Machine-learning estimates, not calculations

surrogate r²SCAN+rVV10 run on hexagonal Ta₂AlC(0001) deposited on tetragonal SrGa₄(101) finished: W_sep = 3.56 J m⁻²
surrogate r²SCAN+rVV10 run on P63/mmc RhTe(10-10) on Pm-3m ZrIr3(110) finished: W_sep = 2.91 J m⁻²
surrogate r²SCAN+rVV10 run on cubic Mo(100) deposited on cubic LaMg₂(100) finished: W_sep = 2.96 J m⁻²
surrogate r²SCAN+rVV10 run on cubic Na₂O(111) deposited on rhombohedral RbLuO₂(101̄4) finished: W_sep = 0.6 J m⁻²
surrogate r²SCAN+rVV10 run on cubic ScNi₂(100) deposited on cubic Li₂AgSb(100) (remark: this method failed a lab check: work of separation) finished: W_sep = 2.02 J m⁻²
surrogate r²SCAN+rVV10 run on orthorhombic Hf₃AlN(010) deposited on hexagonal Pm(0001) finished: W_sep = 2.83 J m⁻²
surrogate r²SCAN+rVV10 run on monoclinic Pt₅Se₄(001) deposited on rhombohedral Ga₃PO₇(112̄0) (remark: this method failed a lab check: work of separation) finished: W_sep = 0.97 J m⁻²
surrogate r²SCAN+rVV10 run on cubic YbIn(100) deposited on tetragonal TaO₂(110) finished: W_sep = 2.07 J m⁻²
surrogate r²SCAN+rVV10 run on Ni(001)/Mo-terminated MoB₂(0001) stack (remark: this method has passed no lab check, and failed one on pairs that react) finished: W_sep = 5.13 J m⁻²
surrogate r²SCAN+rVV10 run on cubic PaAs(100) deposited on tetragonal BaWO₄(001) (remark: this method failed a lab check: work of separation) finished: W_sep = 1.5 J m⁻²
surrogate r²SCAN+rVV10 run on hexagonal SrIn₂P₂(0001) deposited on hexagonal YSF(0001) finished: W_sep = 0.8 J m⁻²
surrogate r²SCAN+rVV10 run on hexagonal AuSn(0001) deposited on orthorhombic ZrSi₂(021) finished: W_sep = 2.21 J m⁻²
surrogate r²SCAN+rVV10 run on cubic ThRh₃(110) deposited on hexagonal Pd₂Si(101̄0) finished: W_sep = 4.16 J m⁻²
surrogate r²SCAN+rVV10 run on tetragonal Ta₂B(101) deposited on cubic TaIr₃(110) finished: W_sep = 7.26 J m⁻²
surrogate r²SCAN+rVV10 run on cubic NiAl(111) deposited on tetragonal TaRu(101) finished: W_sep = 4.13 J m⁻²
surrogate r²SCAN+rVV10 run on P-3m1 Ta2C(0001) on Pnma Cr3C2(101) finished: W_sep = 5.21 J m⁻²